These calculated values have been blurred a little, so none is exact

HfZrO<sub>4</sub> (HZO) [Pc], complex of tungsten on the hafnium site and strontium on the hafnium site, chemically ordered alloy | approximate HSE06 hybrid DFT | ε(−/2−) − E<sub>v</sub> 3.44 eV
cuprite cuprous oxide, complex of a vacancy on the oxygen sublattice and magnesium on the copper site | approximate HSE06 hybrid DFT (remark: Mg_Cu–v_O(+1) has rearranged away from the named sites; Mg_Cu–v_O(0) has rearranged away from the named sites) | ε(+/0) − E<sub>v</sub> 1.39 eV
4H-SiC [P63mc], Be on Si's site next to P on C's site | approximate HSE06 hybrid DFT | ε(+/0) − E<sub>v</sub> 0.24 eV
anatase titanium dioxide [I4<sub>1</sub>/amd], complex of hydrogen at an interstitial site and yttrium on the titanium site | approximate HSE06 hybrid DFT | ε(+/0) − E<sub>v</sub> 0.87 eV
α-quartz germanium dioxide, complex of hydrogen at an interstitial site and a vacancy on the germanium sublattice | approximate HSE06 hybrid DFT (remark: v_Ge–H_i(-3) may not be converged; v_Ge–H_i can rearrange into a lower defect) | ε(−/3−) − E<sub>v</sub> 4.41 eV
diamond cubic silicon, complex of substitutional indium and substitutional boron | approximate HSE06 hybrid DFT | ε(−/2−) − E<sub>v</sub> 0.68 eV
zinc-blende GaAs [F-43m], Be on Ga's site next to Ga on As's site | approximate HSE06 hybrid DFT | ε(+/0) − E<sub>v</sub> -0.06 eV
c-boron nitride, complex of a vacancy on the nitrogen sublattice and carbon on the boron site | approximate HSE06 hybrid DFT (remark: C_B–v_N can rearrange into a lower defect) | ε(+/0) − E<sub>v</sub> 3.82 eV
cubic scandium oxide, complex of zirconium on the scandium site and fluorine on the oxygen site | approximate HSE06 hybrid DFT | ε(−/2−) − E<sub>v</sub> 5.55 eV
diamond-cubic germanium, gallium–vacancy pair | approximate HSE06 hybrid DFT | ε(2−/3−) − E<sub>v</sub> 0.92 eV
β-silicon nitride, complex of germanium on the silicon site and boron on the silicon site | approximate HSE06 hybrid DFT (remark: some electrons of B_Si–Ge_Si(-3) may be the host's own) | ε(−/3−) − E<sub>v</sub> 5.31 eV
C [Fd-3m], Be on C's site next to a vacancy of C | approximate HSE06 hybrid DFT | acceptor ionization energy (0/−) 2.17 eV